Approximate values from a learned model (not first-principles results):

amorphous Sb63La26Ti11 oxynitride with 31% N / ML-r2SCAN (remark: a learned potential made the glass) / predicted band gap including tail states: 2.2 eV
a-(SiO2)0.73(SrO)0.27 / ML-HSE06 (remark: a learned potential made the glass) / predicted band gap including tail states: 5.4 eV
amorphous Sb71Ti24Sc5 oxide / ML-r2SCAN (remark: a learned potential made the glass) / predicted band gap including tail states: 2.6 eV
amorphous Si63Sc37 oxynitride with 28% N / ML-HSE06 (remark: a learned potential made the glass) / predicted band gap including tail states: 4.3 eV
a-Ge24Si34As5Se37 / ML-r2SCAN+D3 (remark: a learned potential made the glass) / predicted band gap Eg excluding band-tail states: 1.5 eV
a-Ga9Ge11As11Te21Se48 / ML-r2SCAN+D3 (remark: a learned potential made the glass) / predicted band gap Eg excluding band-tail states: 1.4 eV
a-(SiO2)0.837(Al2O3)0.105(Sc2O3)0.058 / ML-r2SCAN (remark: a learned potential made the glass) / predicted band gap including tail states: 4.5 eV
a-Ga16Ge48Te30Se6 / ML-HSE06 (remark: a learned potential made the glass) / predicted band gap Eg excluding band-tail states: 1.5 eV
amorphous Si76La17C7 oxynitride with 14% N / ML-HSE06 (remark: a learned potential made the glass) / predicted band gap including tail states: 4.8 eV
a-(La2O3)0.269(SiO2)0.483(Al2O3)0.11(TiO2)0.138 / ML-r2SCAN (remark: a learned potential made the glass) / predicted band gap including tail states: 3.7 eV
a-Ga6Ge39As12S43 / ML-r2SCAN+D3 (remark: a learned potential made the glass) / predicted band gap Eg excluding band-tail states: 1.6 eV
amorphous Ti42Si33Ta25 oxynitride with 21% N / ML-r2SCAN (remark: a learned potential made the glass) / predicted band gap including tail states: 2.3 eV
amorphous Al47Sr27Si26 oxide / ML-HSE06 (remark: a learned potential made the glass) / predicted band gap including tail states: 5.2 eV
a-(Ta2O5)0.709(GeO2)0.291 / ML-HSE06 (remark: a learned potential made the glass) / predicted band gap including tail states: 4.6 eV
amorphous Si66Ta20Al14 oxide / ML-HSE06 (remark: a learned potential made the glass) / predicted band gap including tail states: 5.0 eV
a-As19Te13Se68 / ML-r2SCAN+D3 (remark: a learned potential made the glass) / predicted band gap Eg excluding band-tail states: 1.4 eV
non-crystalline Al0.35Si0.34Ta0.26Ti0.05O1.955 / ML-HSE06 (remark: a learned potential made the glass) / predicted band gap including tail states: 4.7 eV
a-La0.51Si0.44Y0.05O1.546N0.116 / ML-HSE06 (remark: a learned potential made the glass) / predicted band gap including tail states: 5.0 eV
a-Ge28As32S40 / ML-HSE06 (remark: a learned potential made the glass) / predicted band gap Eg excluding band-tail states: 2.1 eV
amorphous Ge15Sb7S78 / ML-r2SCAN+D3 (remark: a learned potential made the glass) / predicted band gap Eg excluding band-tail states: 2.2 eV
amorphous Y62Si26Ta12 oxynitride with 30% N / ML-HSE06 (remark: a learned potential made the glass) / predicted band gap including tail states: 4.0 eV
a-Si0.97Ti0.03O1.66N0.226 / ML-r2SCAN (remark: a learned potential made the glass) / predicted band gap including tail states: 2.9 eV
amorphous Si53Al47 oxynitride with 40% N / ML-HSE06 (remark: a learned potential made the glass) / predicted band gap including tail states: 4.4 eV
amorphous Ge89Ti11 oxide / ML-HSE06 (remark: a learned potential made the glass) / predicted band gap including tail states: 4.9 eV
a-(Al2O3)0.408(SiO2)0.394(MgO)0.197 / ML-HSE06 (remark: a learned potential made the glass) / predicted band gap including tail states: 5.3 eV
a-Al0.58Mg0.38Ti0.04O0.887N0.296 / ML-r2SCAN (remark: a learned potential made the glass) / predicted band gap including tail states: 2.7 eV
a-Ga40Te60 (at.%) / ML-HSE06 (remark: a learned potential made the glass) / predicted band gap Eg excluding band-tail states: 1.7 eV
a-Y0.65Ta0.18Sc0.17O1.463N0.145 / ML-r2SCAN (remark: a learned potential made the glass) / predicted band gap including tail states: 3.5 eV
a-Ga15Ge4Se81 / ML-r2SCAN+D3 (remark: a learned potential made the glass) / predicted band gap Eg excluding band-tail states: 1.4 eV
a-Ga14Si5Sb3Se8S70 / ML-HSE06 (remark: a learned potential made the glass) / predicted band gap Eg excluding band-tail states: 2.2 eV
a-Sb27Se73 / ML-r2SCAN+D3 (remark: a learned potential made the glass) / predicted band gap Eg excluding band-tail states: 1.0 eV
a-Si0.5Ta0.5O1.196N0.703 / ML-HSE06 (remark: a learned potential made the glass) / predicted band gap including tail states: 3.2 eV